Estimates, from a fitted model

Columns: ML-estimated thermal conductivity [W/(cm K)]; ML-estimated Debye temperature [kelvin]; ML-estimated incompressibility [GPa]; ML-estimated Vickers hardness [gigapascals]; ML-estimated volume per atom [Å³]
TlH6C4O6F = 0.0108, 239, 16.3, 1.5, 10.9
NaAs2 = 0.0132, 223, 25.6, 1.7, 25
La2Si2O6.37Se0.63 = 0.0240, 408, 112, 6.6, 14.8
Ag3SiP7 = 0.0160, 326, 72, 5.6, 19.0
RbMgBi = 0.0257, 187, 22.8, 1.3, 35
Ti0.6Nb0.4B1.97 = 0.95, 1038, 257, 26, 8.7
Ca2.88Fe0.09Mn0.0285Mg0.0015Al2Si3O12 = 0.068, 813, 168, 15, 10.4
Ga4Si7Ni6O26 = 0.0471, 687, 187, 15, 9.6
Ga3Si2Te6 = 0.0153, 182, 28.5, 1.7, 30
Na3SmBi2 = 0.0127, 191, 31.8, 1.5, 29
Sm2Hf2O7 = 0.0196, 459, 175, 13, 13.5
Rb2Cr3CoO11 = 0.0169, 284, 31.7, 3.6, 16.3
Ca0.999Tm0.001MoO4 = 0.0385, 406, 82, 3.7, 13.0
TlLi9Te5 = 0.0155, 232, 25.8, 1.6, 24
ordered Ga1.5In0.5Te3 = 0.0102, 183, 29.8, 2.4, 32
Ag3NbS3.7Se0.3 = 0.0071, 181, 27.6, 1.5, 25